Surrogate-model predictions

estimated HSE06 run on zinc-blende AlAs [F-43m], Sr substituting for Al immediately neighbouring In occupying one Al site (remark: shallow levels aren't counted) finished: 0/-1 transition level relative to the CBM (downward) = 1.56 eV
ML-estimated HSE06 run on rutile TiO2 [P42/mnm], nearest-neighbor pair of a missing O atom and W in place of one Ti atom (remark: shallow levels aren't counted) finished: distance of the +2/+1 level below the conduction band = 0.39 eV